# Properties predicted by machine learning for real and hypothetical materials (not first-principles results)

## orthorhombic SiS2Br [Pmma]
ML-HSE06 results
estimated band gap Eg: 2.7 eV

## monoclinic HfZrScPd4As4 [Pm]
ML-HSE06 results
estimated band gap Eg: 0.0 eV

## C21H14ClNO [P-1]
ML-HSE06 results
estimated band gap Eg: 3.1 eV

## tetragonal BiAsS4 [I4_1/a]
ML-PBE0 results
estimated band gap Eg: 2.3 eV

## trigonal PaGaC2 [P3m1]
ML-HSE06 results
estimated band gap Eg: 1.4 eV

## cubic B26GaP27 [F-43m]
ML-HSE06 results
estimated band gap Eg: 1.8 eV

## monoclinic Al3In3Se8S2 [P2_1]
ML-HSE06 results
estimated band gap Eg: 2.3 eV

## rhombohedral GaGeSe [R-3m]
ML-HSE06 results
estimated band gap Eg: 1.0 eV

## rhombohedral MgBe4O5 [R3m]
ML-HSE06 results
estimated band gap Eg: 6.5 eV

## triclinic Zn2TiRu(P2O7)2 [P-1]
ML-HSE06 results
estimated band gap Eg: 2.2 eV

## triclinic Tl3Cu3SeS2Cl3O12 [P1]
ML-HSE06 results
estimated band gap Eg: 3.1 eV

## triclinic Mn3Sb2AsCl9F3 [P-1]
ML-HSE06 results
estimated band gap Eg: 3.3 eV

## OsCl6F2 [P21/c]
ML-HSE06 results
estimated band gap Eg: 1.4 eV

## trigonal Y3Te2S [P-3m1]
ML-HSE06 results
estimated band gap Eg: 0.0 eV

## CsK3Mg6H16 [Pm]
ML-HSE06 results
estimated band gap Eg: 4.0 eV

## monoclinic In6H2O2N4Si9Nb2 [C2]
ML-HSE06+D3 results
estimated band gap Eg: 0.2 eV